A fitted model's guesses for known or invented materials (not simulated directly).

ML-r2SCAN+rVV10 run on ZnTaOxNy glass (Zn:Ta = 95:5, O:N = 58:42) (remark: a learned potential made the glass) finished: formation energy = -1.02 eV/atom
an ML model of a dielectric-dependent hybrid + spin-orbit coupling run on β-Al1.5In0.5O3/β-Al0.75In0.25GaO3 heterojunction, (001) orientation, at the in-plane lattice constant of β-Al0.75In0.25GaO3 (remark: this method failed a lab check) finished: electron barrier from the first layer into the second = -0.36 eV